Machine-learning estimates, not calculations

{"formula": "P4/mmm CuAu(110) on P63/mmc Lu(0001)", "xc": "ML-predicted r2SCAN+rVV10", "work per unit area to separate the interface into two free surfaces [J/m^2]": 3.6}
{"formula": "I4/mmm MoSi₂(101)/I4₁md NbAs(001) junction", "xc": "ML-predicted r2SCAN+rVV10", "work per unit area to separate the interface into two free surfaces [J/m^2]": 4}
{"formula": "P6̄m2 WN(101̄2)/Pm3̄m SrTiO₃(100) junction", "xc": "ML-predicted r2SCAN+rVV10", "remark": "this method failed a lab check: work of separation", "work per unit area to separate the interface into two free surfaces [J/m^2]": 3.1}
{"formula": "TaSi₂(0001) (C40 type) with a Rh(111) overlayer", "xc": "ML-predicted r2SCAN+rVV10", "remark": "this method has passed no lab check, and failed one on pairs that react", "reversible work per unit area to separate the interface into two free surfaces [J/m^2]": 5.2}
{"formula": "P4/mmm CoPt(100)/I4̄2d MgSiAs₂(110) junction", "xc": "ML-predicted r2SCAN+rVV10", "remark": "this method failed a lab check: work of separation", "work per unit area to separate the interface into two free surfaces [J/m^2]": 2.6}
{"formula": "ZrN(110) (rock salt type) with an Au(001) overlayer", "xc": "ML-predicted r2SCAN+rVV10", "remark": "this method has passed no lab check, and failed one on pairs that react", "reversible work per unit area to separate the interface into two free surfaces [J/m^2]": 2.7}
{"formula": "P2₁/c Co₂Al₉(101)/Fm3̄m AcH₂(111) junction", "xc": "ML-predicted r2SCAN+rVV10", "work per unit area to separate the interface into two free surfaces [J/m^2]": 1.7}
{"formula": "P-3m1 Ta2C(10-10) on Cmc21 Al4CO4(110)", "xc": "ML-predicted r2SCAN+rVV10", "remark": "this method failed a lab check: work of separation", "work per unit area to separate the interface into two free surfaces [J/m^2]": 1.9}